Provenance: each value below was estimated by a machine-learned model emulating the named method, and none was calculated or measured. Some random noise has been added.

Note that the surrogate r2SCAN+rVV10 relaxed separation work for the interface between Al(001) and TaSi₂(112̄1) (C40 structure) containing nitrogen at a dose of 9.6e14 cm^-2 (remark: this method has passed no lab check, and failed one on pairs that react) is 1.79 J m⁻².
Surrogate r2SCAN puts the interfacial segregation energy for a substitutional phosphorus atom at the interface between WNi₄ (relaxed from COD 1523560) and Si(110) (remark: an idealized interface) at -1.3 eV.
When the NbB₂/Si(110) heterointerface hosting gold at an interstitial site (remark: an idealized interface) is treated with surrogate r2SCAN, the interface segregation energy (lowest-energy interface site minus semiconductor bulk site) is -2.45 eV.
For a system consisting of a Ta interstitial defect next to an Al interstitial defect in zincblende Si₀.₅Ge₀.₅ (atomically ordered alloy), the surrogate HSE06 binding energy of the complex (isolated defects minus complex) for neutral defects is 0.9 eV.
The value we adopt for the surrogate r2SCAN best-site segregation energy (interface minus semiconductor interior) of the gallium-on-Ge substitution at the Er₃Si₅/Ge(100) interface (remark: an idealized interface) is -0.7 eV.
Applied to the Mg (hcp)/Si(100) interface with sulfur on the Si sublattice (remark: an idealized interface), surrogate r2SCAN gives the interface segregation energy (referenced to the dopant inside the semiconductor, negative if the best interface site attracts it) as -2.91 eV.
The surrogate r2SCAN best-site segregation energy for the Be_Si substitutional defect at the Si(111) face beneath a layer of HfGe (remark: an idealized interface) is -2.27 eV.
The predicted segregation energy (final minus initial energy as the dopant leaves the semiconductor interior for the best interface site) for vanadium at an interstitial site in the interfacial region of WSi₂/SiGe(100) (remark: an idealized interface), using surrogate r2SCAN, is -2.19 eV.
With surrogate r2SCAN, the bulk-to-interface transfer energy (dopant energy at the best interface site minus that in the semiconductor) for the CaGe/Ge(100) interface with one hydrogen atom in an interstitial position (remark: an idealized interface) is -2.1 eV.
[surrogate HSE06] The trap binding energy (last interstitial only, all species neutral, positive if trapped) for lithium at an interstitial site trapped by a vacancy decorated with two Te on adjacent substitutional sites in α-Ge is 1.3 eV.
Modelling the C–Li complex (C_O–Liᵢ) in theta-alumina with surrogate HSE06, one finds that the E_bind for neutral defects (> 0 is attractive) is 3.0 eV.
With the surrogate HSE06 functional, the pairing energy (energy cost of separating the pair) for neutral pair from neutral constituents for an interstitial aluminum atom next to an interstitial lithium atom in tetragonal SnO works out to 0.2 eV.
Method: surrogate r2SCAN; property: work of separation (relaxed separated slabs minus the joined interface, per unit area, with the impurity on its preferred side); structure: a layer of Ti(0001) on a substrate of Al-ended Ti₂AlC(0001) (211 MAX structure) with nitrogen impurities at 5.3e14 cm⁻² sandwiched between them (remark: not checked against measurements); value: about 3.2 J m⁻².
Within the surrogate r2SCAN approximation, the interfacial dopant segregation energy for antimony occupying one Si site where LaSi₂ (ThSi2 type) meets SiGe(100) (remark: an idealized interface) takes the value -1.6 eV.
System: a Hf–Sb defect pair (Hf_i–Sb_C) in 3C-silicon carbide (F-43m); functional: surrogate HSE06; binding energy E_b (energy released on pairing) for neutral defects: about 0.3 eV.
This section concerns a defect pair of a substitutional F impurity at the O site and a substitutional In impurity at the Zr site in ordered Hf0.5Zr0.5O2 (Pc, ordered alloy structure), whose complex binding energy (neutral pair from neutral constituents, positive means attraction) in surrogate HSE06 is about 4.9 eV.
Checked the surrogate HSE06 E$_{bind}$ for neutral pair from neutral constituents (isolated defects minus complex) for the $\mathrm{Va_{Sr}}$–$\mathrm{N_{O}}$ center in antiferrodistortive SrTiO$_3$ and got -0.1 eV.
